# Neural-network predictions for possibly hypothetical materials (not calculations)

Crystal, Space group, Case, Method, Remark, ε(0/-1) − E_v [eV]
BeCdSi₂P₄, I4̄, Se_{Be}, ML-r2SCAN with HSE06 band edges, further charges may be stable, 1.59
Cs3ZnH5, I4/mcm, Li on Zn's site, ML-r2SCAN with HSE06 band edges, further charges may be stable, 1.05
ordered BeTe₀.₅Se₀.₅, I4̄2d, Na_{Be}, ML-r2SCAN with HSE06 band edges, further charges may be stable, 0.54
BaAl₂Ge₂O₈, C2/c, Ga_{Ge}, ML-r2SCAN with HSE06 band edges, further charges may be stable, 2.13
ordered Cd₀.₈Zn₀.₂Te, R3m, Cu_{Zn}, ML-r2SCAN+rVV10 with HSE06 band edges, further charges may be stable, 0.31
Cu₃P₄S₃Br₃, Pnma, Hᵢ, ML-r2SCAN with HSE06 band edges, further charges may be stable, 1.39
Sr₆Mn₃AlCo₃N₉, P3m1, Vac_{Mn}, ML-hybrid DFT (HSE06), further charges may be stable, 0.91
LuLaO₃, R3̄c, Fe_{La}, ML-hybrid DFT (HSE06), further charges may be stable, 2.67